Estimates for ideal, clean interfaces

| Compound | Method | Remark | Ideal work of separation [J m⁻²] |
|---|---|---|---|
| HoMg(100) deposited on Cr(100) | ML-r2SCAN+rVV10 | - | 2.5 |
| NiB(010) deposited on RbSmSe2(10-14) | ML-r2SCAN+rVV10 | this method failed a lab check: work of separation | 0.8 |
| Ag2BaS2(10-11) deposited on CaMg2As2(10-11) | ML-r2SCAN+rVV10 | - | 1.2 |
| Fd-3m YPt2(111) on F-43m CdTe(111)B | ML-r2SCAN+rVV10 | this method failed a lab check: work of separation | 1.9 |
| NiSb2(010) deposited on IrSi(011) | ML-r2SCAN+rVV10 | - | 1.6 |
| Mg(0001) deposited on Li2CN2(101) | ML-r2SCAN+rVV10 | this method failed a lab check: work of separation | 0.3 |
| Pt2Si3(0001) deposited on Li(110) | ML-r2SCAN+rVV10 | - | 2.3 |
| RbTmO2(0001) deposited on InSe(0001) [P-6m2] | ML-r2SCAN+rVV10 | - | 0.3 |
| Bi3Se4(0001) deposited on MoSi2(001) | ML-r2SCAN+rVV10 | - | 1 |
| BeSiN2(010) deposited on TiS3(10-1) | ML-r2SCAN+rVV10 | - | 0.4 |
| P4/mcc TaTe4(100) on I-42d CuAlSe2(110) | ML-r2SCAN+rVV10 | this method failed a lab check: work of separation | 0.3 |
| ThIr5(10-10) deposited on SrZnF4(101) | ML-r2SCAN+rVV10 | this method failed a lab check: work of separation | 2 |
| cubic CuI(100) deposited on KAuO2(010) | ML-r2SCAN+rVV10 | - | 0.3 |
| Fm-3m CaSe(100) on Pa-3 PtAs2(110) | ML-r2SCAN+rVV10 | - | 0.6 |
| Fd-3m ZrMo2(100) on Pm-3m VIr3(100) | ML-r2SCAN+rVV10 | - | 5.9 |
| NiGe(101) deposited on Be(10-11) | ML-r2SCAN+rVV10 | - | 3.3 |